Estimates, from a fitted model

Columns: ML-estimated electrical resistivity [μΩ cm]; ML-estimated volume modulus [GPa]; ML-estimated thermal conductivity κ [W/(m K)]; ML-estimated polycrystalline Young's modulus [gigapascals]
Al2Ga, 5.6 73 140 74
EuGe2Ag2, 31.6 69 25 86
ZrTaSi, 42.2 160 26 251
I-43m Ca3Ir3.95Te0.05Ge4, 457 128 2.5 111
HoCrP3, 129 120 5.2 171
MnCrCoGe, 342 178 5.7 203
Nb2Ru3In2, 75 203 5.6 230
Ge4Rh6C, 101 185 9 185
P-62m Cr0.92Pt1.08As, 373 143 3.0 124
P6_3/mcm Eu5Se3, 226 38.3 1.5 53
SiRh7, 19.0 264 43 299
GdB2Pt2C, 106 213 14 227
Ta2Nb2Ru3, 80 246 12 235
ZnCo2As2, 59 102 15 139
Rh2.17Pb0.83, 64 183 13 156
Tm3Rh29Si4B10, 67 235 13 232
TbP2Rh2C, 108 170 11 212
Pm-3n Sr3Ir4Si13, 138 129 10 158
TaTlSe, 180 64 6.0 77
Pt2PdAl, 15.8 231 49 224
HoGa2Ir2C, 104 185 10 171
NiSi4, 28.4 133 33 177
EuMn4P12, 313 124 6.6 228
P6_3/mmc WAu4, 31.5 188 25 125